Estimates for ideal, clean interfaces

ML-r²SCAN+rVV10 gives orthorhombic Zr2Se(110)/orthorhombic Sr2PdO3(001) (remark: this method failed a lab check: work of separation) an ideal work of separation of 2.12 J m⁻².

ML-r²SCAN+rVV10 predicts that tetragonal YSi2(001)/hexagonal Hf5Ge3(10-10) has an ideal work of separation of 3.22 J m⁻².